Please note that all values here are machine-learned estimates of the indicated method's results, not actual calculations or measurements. Some random noise has been added.

Using surrogate DFT (r2SCAN), we find that the interface segregation energy (referenced to the dopant inside the semiconductor, negative if the best interface site attracts it) for Sb on a host lattice site at an interface site in the Zr3Cu4Si2 (relaxed from COD 1539121)/Si(110) stack (remark: an idealized interface) is -0.7 eV.
The dopant segregation energy (best interface site relative to the semiconductor interior, negative if the interface is preferred) for Ge at a site normally held by Si at the plane of contact between a-In0.8Nb0.2O1.7 and Si(100) (remark: an idealized interface; a learned potential made the glass), according to surrogate DFT (r2SCAN), is 0.0 eV.
If you need the interface segregation energy (referenced to the dopant inside the semiconductor, negative if the best interface site attracts it) for the Ga_Si substitutional defect placed at the a-HfSiO4-on-Si(100) interface (remark: an idealized interface; a learned potential made the glass), surrogate DFT (r2SCAN) gives 0.2 eV.
The short answer is that the surrogate DFT (r2SCAN) interface segregation energy (lowest-energy interface site minus semiconductor bulk site) for an interface between a-La2O3 and Si(100) containing the Na_i defect (remark: an idealized interface; a learned potential made the glass) is about -2.55 eV.
The predicted bulk-to-interface segregation energy for a single Fe interstitial at the interface of V3Si (A15) on Ge(110) (remark: an idealized interface), using surrogate DFT (r2SCAN), is about -2.8 eV.
With the surrogate DFT (r2SCAN) functional, the best-site segregation energy for an interstitial H atom at the Si(111) face beneath a layer of Y (remark: an idealized interface) works out to -1.83 eV.
For the Hf5Ge3/SiGe(100) heterointerface hosting Ta at an interstitial site (remark: an idealized interface), surrogate DFT (r2SCAN) gives the interfacial segregation energy (energy at the preferred interface site, taking the semiconductor interior as zero) as -2.6 eV.
The table lists the surrogate DFT (r2SCAN) energy of segregation (dopant at the optimal interface site minus dopant in the semiconductor) for one Ni atom in an interstitial position at the interface of Si(111) with an overlayer of CoSi2 (remark: an idealized interface) as -1.1 eV.
Turning to N substituting for Si placed at the Na-on-SiGe(100) interface (remark: an idealized interface), the surrogate DFT (r2SCAN) minimum segregation energy (interface minus semiconductor interior, at the most favourable site) amounts to about -1.3 eV.
Entry for an interface between Al and Ge(100) containing the Bi_Ge substitutional defect (remark: an idealized interface): surrogate DFT (r2SCAN) interface segregation energy = -1.4 eV.
If surrogate DFT (r2SCAN) is used for the Li interstitial at the interface of Zr3In on Si(100) (remark: an idealized interface), the resulting dopant segregation energy (positive if the dopant prefers the semiconductor interior to every interface site) is about -0.94 eV.
In surrogate DFT (r2SCAN), the segregation energy (final minus initial energy as the dopant leaves the semiconductor interior for the best interface site) associated with an interstitial Ta atom sitting between the V3Ge film and the Si(110) surface (remark: an idealized interface) is -2.6 eV.
